None of the values below was calculated or measured; each is a machine-learned estimate of what the named method would yield. Some random noise has been added.

The ML-predicted r2SCAN functional places the segregation energy per dopant atom for the Mn_i defect in the interfacial region of ZrVSi (relaxed from COD 9008332)/Si(110) (remark: an idealized interface) at -2.05 eV.
For a pair of adjacent defects in Si comprising an extra Zr atom between lattice sites and a substitutional Mo atom (remark: all defects neutral), we find the ML-predicted HSE06 defect-defect binding energy to be 2.3 eV.
This section concerns the nearest-neighbour pair of Co occupying one Hf site and one Nb atom in place of a host Hf atom in hafnon, HfSiO4, whose binding energy (neutral pair relative to its separate neutral parts, positive if bound) in ML-predicted HSE06 is 5.54 eV.
Within ML-predicted r2SCAN, the interfacial dopant segregation energy for PtIn2 (relaxed from COD 9009697) on Si(111) with a substitutional C atom at the interface (remark: an idealized interface) comes to about -0.97 eV.
For the relaxed work of separation (cost per unit area of detaching the film, with the impurity on the more favourable face) for Cu3Au(111) deposited over a sheet density of 7.5e14 Cl atoms per cm² on AlF3(10-10) (rhombohedral trifluoride structure) (remark: this method failed a lab check: a work of adhesion's change between two substrates), the ML-predicted r2SCAN+rVV10 value is about 0.3 J/m².
Checked the ML-predicted HSE06 neutral-state binding energy for the first-neighbour pair formed by the H interstitial and interstitial Ru in InP and got 1.7 eV.
The ML-predicted HSE06 data give the binding energy (energy released when two neutral defects form a neutral pair) for a defect pair in GaN (P63mc) with an extra Li atom between lattice sites next to the Fe interstitial as 0.8 eV.
Within the ML-predicted r2SCAN+rVV10 approximation, the work of separation for an overlayer of Pt(001) on orthorhombic perovskite-type SrHfO3(001) with B at 0.58 monolayer coverage at the buried interface (remark: this method failed a lab check: a work of adhesion's change between two substrates) takes the value 2.2 J/m².
The value we adopt for the ML-predicted HSE06 incremental binding energy (separate cluster and interstitial minus the combined complex, all neutral) of C at an interstitial site bound to the dopant-decorated vacancy P2V in silicon is 3.6 eV.
Going by ML-predicted r2SCAN+rVV10, the relaxed adhesion energy (work per area to split the interface, minimized over which surface keeps the impurity) for the Ru(0001)-on-MgO(110) (rock salt structure) interface carrying 7.2 H atoms per square nanometre (remark: this method failed a lab check: a work of adhesion's change between two substrates) should be about 1.85 J/m².
For the defect binding energy (pair and separate parts all uncharged, positive means bound) for C occupying one O site with interstitial Ni as its nearest neighbour in α-Al2O3, the ML-predicted HSE06 value is about 6.31 eV.
ML-predicted r2SCAN | the In-on-Ge substitution at the interface that Ge(110) forms with C49-TiSi2 (remark: an idealized interface) | best-site segregation energy | -0.79 eV
ML-predicted HSE06 puts the defect-defect binding energy for a defect pair in SiGe with interstitial W next to Zn at an interstitial site (remark: all defects neutral) at about 0.57 eV.
We report the ML-predicted r2SCAN relaxed work of adhesion for the In(101)/B-ended aluminium diboride-type VB2(0001) interface with an amount of C equivalent to 0.86 ML (remark: not checked against measurements) as 0.83 J/m².
At the ML-predicted r2SCAN level, the dopant segregation energy for an extra Sc atom between lattice sites at the ScNi2Ga/Si(110) interface (remark: an idealized interface) is -2.4 eV.
